Machine-learning estimates, not calculations

cubic Co$_{2}$MnSi (111) on top of cubic TlBr (110) by surrogate r²SCAN+rVV10 (remark: this method failed a lab check: work of separation) => work of separation 1.16 J/m²
cubic CaF$_{2}$ (110) on top of orthorhombic La$_{3}$TaO$_{7}$ (001) by surrogate r²SCAN+rVV10 => work of separation 1.71 J/m²
tetragonal CdSnP$_{2}$ (101) on top of rutile CoF$_{2}$ (101) by surrogate r²SCAN+rVV10 => work of separation 0.62 J/m²
Fm-3m Co(111) on Pm-3m MgPd(111) by surrogate r²SCAN+rVV10 => work of separation 2.85 J/m²
hexagonal Pt$_{2}$Ge (11-21) on top of cubic ScPt$_{3}$ (111) by surrogate r²SCAN+rVV10 => work of separation 3.28 J/m²
C2/m TaSb2(001) on C2/c Cu6Sn5(100) by surrogate r²SCAN+rVV10 => work of separation 2.43 J/m²
CrB-type NiB (110) on top of monoclinic Zn$_{2}$V$_{2}$O$_{7}$ (110) by surrogate r²SCAN+rVV10 (remark: this method failed a lab check: work of separation) => work of separation 1.42 J/m²
Pnnm CuSe2(010) on Fm-3m NaBr(110) by surrogate r²SCAN+rVV10 (remark: this method failed a lab check: work of separation) => work of separation 0.23 J/m²
tetragonal TiAlN$_{2}$ (110) [rock salt (100)] on top of γ′-Cu$_{3}$Al (021) by surrogate r²SCAN+rVV10 => work of separation 1.61 J/m²
orthorhombic PdGe (011) on top of tetragonal MgSiAs$_{2}$ (100) by surrogate r²SCAN+rVV10 (remark: this method failed a lab check: work of separation) => work of separation 1.52 J/m²
hexagonal NbAu$_{2}$ (10-10) on top of cubic RuSi (110) by surrogate r²SCAN+rVV10 (remark: this method failed a lab check: work of separation) => work of separation 4.39 J/m²
cubic MgAu (110) on top of tetragonal Ir$_{3}$Si (110) by surrogate r²SCAN+rVV10 => work of separation 3.62 J/m²
orthorhombic Sr$_{2}$Ta$_{2}$O$_{7}$ (010) on top of stannite Cu$_{2}$CdGeTe$_{4}$ (103) by surrogate r²SCAN+rVV10 => work of separation 0.34 J/m²
C15 LuIr$_{2}$ (100) on top of cubic RbGeI$_{3}$ (100) by surrogate r²SCAN+rVV10 (remark: this method failed a lab check: work of separation) => work of separation 1.77 J/m²
P4/nmm Ba2OTe(001) on Fm-3m Cs2ZrCl6(100) by surrogate r²SCAN+rVV10 => work of separation 0.19 J/m²
hexagonal Ta$_{4}$AlC$_{3}$ (0001) on top of tetragonal CuInSe$_{2}$ (110) by surrogate r²SCAN+rVV10 (remark: this method failed a lab check: work of separation) => work of separation 2.49 J/m²
trigonal Ti$_{3}$O (0001) on top of C40 NbGe$_{2}$ (0001) by surrogate r²SCAN+rVV10 => work of separation 4.75 J/m²
P63/mmc Er(0001) on Pm-3m Ni3Ge(110) by surrogate r²SCAN+rVV10 => work of separation 4.32 J/m²
B2 TbMg (111) on top of TiSi$_{2}$ (001) (Fddd) by surrogate r²SCAN+rVV10 => work of separation 2.45 J/m²
D022 NbGa$_{3}$ (101) on top of monoclinic TaTe$_{2}$ (20-1) by surrogate r²SCAN+rVV10 => work of separation 1.06 J/m²
bcc Nb (110) on top of cubic YB$_{12}$ (111) by surrogate r²SCAN+rVV10 => work of separation 7 J/m²
Zn (0001) coating on Ti$_{5}$Si$_{3}$ (10−10) by surrogate r²SCAN+rVV10 (remark: this method has passed no lab check, and failed one on pairs that react) => work of separation 2.13 J/m²
hexagonal NbSe$_{2}$ (0001) on top of tetragonal MnAl (001) by surrogate r²SCAN+rVV10 => work of separation 1.82 J/m²
cubic V$_{3}$Si (100) on top of monoclinic Ga$_{2}$O$_{3}$ (100) by surrogate r²SCAN+rVV10 (remark: this method failed a lab check: work of separation) => work of separation 1.4 J/m²